# Approximate values from a learned model for real and hypothetical materials

orthorhombic TlGaBr4 (Pnma)
functional: ML-HSE
electronic permittivity: 3.52

triclinic NiC3AlH4I (P-1)
functional: ML-HSE
electronic permittivity: 4.04

triclinic C9H11N3O2 (P-1)
functional: ML-HSE
electronic permittivity: 2.87

Sr2AuBi (Fm-3m)
functional: ML-r²SCAN
electronic permittivity by r2SCAN: 23.5

triclinic Ga4Ge3O12 (P1)
functional: ML-r²SCAN
electronic permittivity by r2SCAN: 3.65

ZnSiN2 (P42/mmc)
functional: ML-r²SCAN
electronic permittivity by r2SCAN: 4.86

hexagonal LiY2(OH)6Cl (P63/mcm)
functional: ML-HSE
electronic permittivity: 2.72

SrCa2GeS4 (P21/c)
functional: ML-r²SCAN
electronic permittivity by r2SCAN: 5.46

monoclinic Al2V4O13 (C2/m)
functional: ML-r2SCAN+U
electronic permittivity: 5.41

monoclinic Cl2BiF8 (C2/m)
functional: ML-HSE
electronic permittivity: 2.70

InGaSeS (P-3m1)
functional: ML-HSE
electronic permittivity: 6.51

monoclinic KSm(SiO3)2 (C2/c)
functional: ML-r²SCAN
electronic permittivity by r2SCAN: 2.83

triclinic Ca5Lu2Tl2PbO12 (P1)
functional: ML-r²SCAN
electronic permittivity: 4.75

BaLa4Cr4TiO15 (Pmm2)
functional: ML-HSE
electronic permittivity: 5.07

tetragonal Mg2HgTe3 (I-4m2)
functional: ML-r²SCAN
electronic permittivity by r2SCAN: 6.73

orthorhombic Rb2Be2Ir2O7 (Pnn2)
functional: ML-HSE
electronic permittivity: 4.67

monoclinic strontium orthotellurate (P21/c)
functional: ML-HSE
electronic permittivity: 3.28

triclinic C8H10O3 (P-1)
functional: ML-r2SCAN and r2SCAN+rVV10
electronic permittivity: 2.73

triclinic Zr2SiO6 (P-1)
functional: ML-r²SCAN
electronic permittivity: 3.95

triclinic Sr3ScInSb4 (P-1)
functional: ML-r²SCAN
electronic permittivity by r2SCAN: 10.0

rhombohedral VSH3 (R-3)
functional: ML-HSE
electronic permittivity: 7.63

triclinic Ag2RuCO2F6 (P-1)
functional: ML-HSE06, on the structure from r2SCAN
electronic permittivity in HSE06: 2.80

triclinic C4H14N2O10Te2V2 (P-1)
functional: ML-r2SCAN+U and PBEsol+U
electronic permittivity: 3.65

Li9Al3Cu3SnS8 (P-1)
functional: ML-r2SCANh
electronic permittivity: 5.53

triclinic Ca2Y2MgSn3O12 (P1)
functional: ML-HSE
electronic permittivity: 3.68

trigonal LaAgHgAs2 (P3m1)
functional: ML-r²SCAN
electronic permittivity by r2SCAN: 20.1

triclinic Y3CuO6 (P-1)
functional: ML-HSE
electronic permittivity: 4.57

Mn2CrTaO6 (P-1)
functional: ML-HSE
electronic permittivity: 4.77

hexagonal Zn2Si3O8 (P63mc)
functional: ML-r2SCAN+U and HSE06
electronic permittivity: 3.11

orthorhombic PdPtS2 (Pmna)
functional: ML-r²SCAN
electronic permittivity by r2SCAN: 13.7

rhombohedral AgGa(CO3)2 (R-3)
functional: ML-HSE
electronic permittivity: 3.03

BaCa(SeO3)2 (Pnma)
functional: ML-HSE
electronic permittivity: 2.94